Every entry in this file is a machine-learned estimate of what the listed functional would return, not a calculated or measured result. Some random noise has been added.

For the Sc-Sc pair (Sc_Ge–Sc_Si) in zinc-blende Si0.5Ge0.5 (atomically ordered alloy), the ML-predicted HSE06 E_bind (neutral pair from neutral constituents, energy cost of separating the pair) is about 2.1 eV.
ML-predicted HSE06 predicts the capture energy (drop in energy on adding one neutral interstitial to the neutral cluster) for the defect in germanium made by adding an extra C atom between lattice sites to a single N4V defect to be about 2.6 eV.
The ML-predicted HSE06 result for the association energy (neutral defects, energy released on pairing) of Au on Ge's site next to Pd on Ge's site in zinc-blende SiGe (F-43m, an ordered alloy) is 0.1 eV.
The value we adopt for the ML-predicted HSE06 interstitial-to-cluster binding energy of the B_i defect held at the vacancy-centred BiV cluster in diamond-cubic Ge (Fd-3m) (remark: all defects neutral) is 5.03 eV.
Here the pair binding energy (> 0 is attractive) for neutral pair from neutral constituents for the phosphorus–arsenic complex (P_Ge–As_Ge) in zinc-blende Si0.5Ge0.5 (an ordered alloy) is given by ML-predicted HSE06 as 0.5 eV.
If ML-predicted HSE06 is used for a substitutional Sn atom adjacent to Co at an interstitial site (Sn_Si–Co_i) in silicon, the resulting binding energy of the complex (positive if bound) for neutral defects is 0.5 eV.
The predicted interstitial binding energy (relative to the existing neutral cluster and a distant neutral interstitial, positive if bound) for a single Pd interstitial added to a vacancy decorated with four As on adjacent substitutional sites in silicon (Si), using ML-predicted HSE06, is 2.0 eV.
Modelling a complex of a substitutional Nb atom and a substitutional Ag atom (Nb<sub>Ge</sub>–Ag<sub>Ge</sub>) in α-germanium with ML-predicted HSE06, one finds that the pair binding energy for neutral defects (energy cost of separating the pair) is about 1.0 eV.
Applied to Cr at an interstitial site held at the Bi4V cluster in diamond-cubic Ge, ML-predicted HSE06 gives the interstitial binding energy (relative to the existing neutral cluster and a distant neutral interstitial, positive if bound) as 0.39 eV.
In ML-predicted HSE06, the sequential binding energy (energy with which the preformed neutral cluster holds one further neutral interstitial) associated with diamond cubic silicon (Fd-3m) containing Ru at an interstitial site attached to a vacant site bordered by two B in substitutional positions is about 4.16 eV.
According to ML-predicted HSE06, the sequential binding energy (energy with which the preformed neutral cluster holds one further neutral interstitial) for diamond cubic Si (Fd-3m) containing interstitial vanadium attached to a complex of one vacancy and two As on adjoining lattice sites equals 2.8 eV.
In ML-predicted HSE06, the binding energy (positive if they attract) (between neutral defects) associated with a defect pair of a substitutional S dopant and a substitutional Br dopant (S_Ge–Br_Ge) in Ge is about 2.1 eV.
Estimated binding energy of the complex (neutral pair from neutral constituents, positive means attraction) for a chlorine–hafnium defect pair (Cl$_{i}$–Hf$_{i}$) in diamond cubic Si (Fd$\bar{3}$m, No. 227) (ML-predicted HSE06): 1.0 eV.
Modelling a vacant site bordered by two Zn and one Al in substitutional positions in germanium (Ge) with ML-predicted HSE06, one finds that the overall cluster binding energy (all species neutral, positive when more stable than the fully separated parts) is about 2.5 eV.
With the ML-predicted HSE06 functional, the binding energy (positive if they attract) (between neutral defects) for Nb_Ge-Br_Ge in diamond-cubic Ge works out to about 1.8 eV.
